Values estimated by a neural network for possibly hypothetical materials (not simulated directly).

formula, space group, method, highest phonon frequency ω_max [cm-1]
K3YSi2O7, "P63/mmc, No. 194", ML-r²SCAN, 1094
LiIn(CN2)2, Pbcn, ML-r²SCAN, 2303
Ga4Sb3As, I-42m, ML-r2SCAN+rVV10, 255
AgMgNb2O7, "C2, No. 5", ML-r²SCAN, 886